Estimated by a model fitted to DFT

Calculations on F-43m ZnSe(110) on I-42m Cu2CdSnTe4(101) with estimated r2SCAN+rVV10 yield a work of separation of 0.29 J/m².

Calculations on I4/mmm HfH2(101) grown on P6_3mc CdS(10-10) with estimated r2SCAN+rVV10 (remark: this method failed a lab check: work of separation) yield a work of separation of 1.05 J/m².

With estimated r2SCAN+rVV10, we obtain for R-3 ZnPdF6(01-12) grown on R-3c Ga2O3(01-12) a work of separation of 0.96 J/m².

With estimated r2SCAN+rVV10, we obtain for F-43m CdS(100) grown on R-3m RbTmO2(0001) a work of separation of 0.4 J/m².